A fitted model's guesses for possibly hypothetical materials:

## C10H14 in P21/c, (010) surface, from the bulk band edges
ML-r²SCAN results
valence band maximum below the vacuum level: 5.4 eV

## Sr₃Cu₂O₄(1 1 0) surface in No. 15
ML-r2SCAN+rVV10 results
surface formation energy: 0.9 J/m2

## BaAlS3 in C2/m, (100) surface
ML-r²SCAN results
r²SCAN ΔE_ads(Cl): 0.0 eV

## Ga₅Se₇ in No. 11
ML-r²SCAN results
ε∞ (r2SCAN): 6.5